{"formula": "C9H9NO4", "sg": "P-1", "xc": "ML-r²SCAN+rVV10", "bulk elastic modulus [GPa]": 15.6}
{"formula": "Y₃AlZn₄F₂₀", "sg": "C2/c", "xc": "ML-HSE", "predicted band-gap energy [eV]": 7.61}
{"formula": "B₄O₃N₂", "sg": "C2/c", "case": "(100)-oriented surface", "xc": "ML-r²SCAN+rVV10", "surface energy γ [J/m²]": 0.26}
{"formula": "YSc2P3", "sg": "Immm", "case": "(001) surface", "xc": "ML-r²SCAN", "surface energy γ [J/m²]": 0.84}
{"formula": "GeSbTeSe glass (atomic ratio Ge:Sb:Te:Se = 4:26:5:65)", "xc": "ML-r²SCAN", "remark": "a learned potential made the glass", "ε_s": 22.2}
{"formula": "Sc₁₆Ge₁₁I", "sg": "P4̄", "xc": "ML-r²SCAN", "formation enthalpy [eV per atom]": -0.90}
{"formula": "Rb₂HfZnBr₆F₈", "sg": "P3̄1c", "case": "hafnium–zinc anti-site defect pair, charge: 0", "xc": "ML-r²SCAN", "ΔE for site exchange of a nearby atom pair [eV]": 1.41}
{"formula": "KSc₂TlTe₄", "sg": "R3̄m", "xc": "ML-HSE", "predicted band-gap energy [eV]": 1.11}
{"formula": "BL BTe₂", "xc": "ML-r²SCAN+rVV10", "remark": "this method failed a lab check", "separation work [J/m²]": 0.303}
{"formula": "W₄MnSi₂", "sg": "C2/m", "xc": "ML-r²SCAN", "plasma frequency [eV]": 3.03}
{"formula": "RbUO₃I", "sg": "P2₁/m", "xc": "ML-r²SCAN+rVV10", "CBM effective mass [m_e]": 22.7}
{"formula": "Si–Ta–Y–O–N glass (26.6 at.% Si, 5.4 at.% Ta, 1.7 at.% Y, 60.3 at.% O and 6 at.% N)", "xc": "ML-r²SCAN", "remark": "a learned potential made the glass", "predicted band gap including tail states [eV]": 3.16}